ML-r²SCAN predicts that a Li contact on AlN(10-10) has an interfacial energy per unit area (γ$_{int}$) of 1.3 J/m^2.
ML-r²SCAN gives a TiPdGe contact on InAlAs$_2$(001) an interfacial energy per unit area (γ$_{int}$) of 0.7 J/m^2.
ML-r²SCAN predicts that an YSi contact on AlGaN$_2$(0001) has an interfacial energy per unit area (γ$_{int}$) of 0.6 J/m^2.
ML-r²SCAN gives a Mo$_3$P contact on diamond(001) an interfacial energy per unit area (γ$_{int}$) of 4.1 J/m^2.
ML-r²SCAN gives a PdSb$_2$ contact on Ge(110) an interfacial energy per unit area (γ$_{int}$) of 0.7 J/m^2.
ML-r²SCAN gives a HfNi$_2$Si$_2$ contact on Si(001) an interfacial energy per unit area (γ$_{int}$) of 1.3 J/m^2.
ML-r²SCAN gives a Ca contact on GaAs(110) an interfacial energy per unit area (γ$_{int}$) of -3.1 J/m^2.
ML-r²SCAN predicts that a Mo$_8$P$_5$ contact on InGaP$_2$(001) has an interfacial energy per unit area (γ$_{int}$) of 1.0 J/m^2.
ML-r²SCAN gives a Ti$_5$Sn$_3$ contact on GaAs(110) an interfacial energy per unit area (γ$_{int}$) of 0.0 J/m^2.
ML-r²SCAN predicts that an YZn$_3$ contact on Si(001) has an interfacial energy per unit area (γ$_{int}$) of 0.6 J/m^2.
ML-r²SCAN gives an YCu$_5$ contact on BP(110) an interfacial energy per unit area (γ$_{int}$) of 1.1 J/m^2.
ML-r²SCAN predicts that a Zr$_2$Ni contact on β-Ga$_2$O$_3$(100) has an interfacial energy per unit area (γ$_{int}$) of -4.0 J/m^2.